# Values estimated by a neural network for known or invented materials (not calculations)

[ML-r2SCAN meta-GGA] Mg5Ag3 (I4/mcm): 400–700 nm absorption cross section per volume of a sphere in water in the small-particle limit = 9 μm²/μm³
[ML-r2SCAN meta-GGA] ScNiPtSn (F-43m): 400–700 nm absorption cross section per volume of a sphere in water in the small-particle limit = 18 μm²/μm³
[ML-r2SCAN meta-GGA] NiAsGa3 (C2/m): 400–700 nm absorption cross section per volume of a sphere in water in the small-particle limit = 11 μm²/μm³
[ML-r2SCAN meta-GGA] GaHf2 (C2/c): 400–700 nm absorption cross section per volume of a sphere in water in the small-particle limit = 14 μm²/μm³
[ML-r2SCAN meta-GGA] Nb3V2Ni5RuRh3 (I4mm): 400–700 nm absorption cross section per volume of a sphere in water in the small-particle limit = 7.9 μm²/μm³
[ML-r2SCAN meta-GGA] Sr6Cu3Si4Te8Ru9 (Pc): 400–700 nm absorption cross section per volume of a sphere in water in the small-particle limit = 14 μm²/μm³
[ML-r2SCAN meta-GGA] YRhAgPd (F-43m): 400–700 nm absorption cross section per volume of a sphere in water in the small-particle limit = 18 μm²/μm³
[ML-r²SCAN+rVV10] Sr6Ga3B3As6Au5 (Pmmn): 400–700 nm absorption cross section per volume of a sphere in water in the small-particle limit = 12 μm²/μm³
[ML-r2SCAN meta-GGA] TiMgZn (P6_3/mmc): 400–700 nm absorption cross section per volume of a sphere in water in the small-particle limit = 17 μm²/μm³
[ML-r2SCAN meta-GGA] Cr4GaC2As (P-6m2): 400–700 nm absorption cross section per volume of a sphere in water in the small-particle limit = 13 μm²/μm³
[ML-r2SCAN meta-GGA] YTaDy6 (P4/mmm): 400–700 nm absorption cross section per volume of a sphere in water in the small-particle limit = 19 μm²/μm³
[ML-r2SCAN meta-GGA] La3Ni2Zn (P4/mmm): 400–700 nm absorption cross section per volume of a sphere in water in the small-particle limit = 17 μm²/μm³